Task: estimate the ML-r²SCAN result for one palladium and one copper atom with their lattice sites swapped in Pd2CuBe (P4/mmm) (charge: 0).
Answer: swap energy ΔE_swap for two nearby atoms 0.84 eV

Q: What does ML-HSE06+SOC give for the junction between GaSb0.4375As0.5625 and Al0.9375In0.0625Sb (substrate: GaSb(001)) (remark: this method failed a lab check)?
A: The electron barrier from the first layer into the second layer is 0.96 eV.

Q: What does an ML model of a dielectric-dependent hybrid+SOC give for the junction between Pb0.5Ba0.5TiO3 and BaZrO3 (substrate: PrScO3(001)) (remark: this method failed a lab check)?
A: The electron barrier from the first layer into the second layer is 1.53 eV.

Q: What does ML-r²SCAN give for CaAu3Al7 (R-3c) (remark: without LO-TO splitting)?
A: The highest optical phonon frequency at Γ is 362 cm-1.

Task: estimate the ML-r²SCAN result for SrCaZn (I4mm).
Answer: predicted energy band gap 0.00 eV

Q: What does ML-r²SCAN give for one germanium and one platinum atom with their lattice sites swapped in Pt3Ge7 (P-3) (charge: 0)?
A: The swap energy ΔE_swap for two nearby atoms is 1.73 eV.

Task: estimate the ML model of a dielectric-dependent hybrid+SOC result for KTa0.5Nb0.5O3/KNbO3 on SrHfO3(001) (remark: this method failed a lab check).
Answer: electron barrier from the first layer into the second layer -0.29 eV

Task: estimate the ML-r2SCAN+rVV10 result for Bi (0001) deposited on TiSi (110) (remark: this method failed a lab check).
Answer: ideal work of separation (W_sep) 0.83 J/m²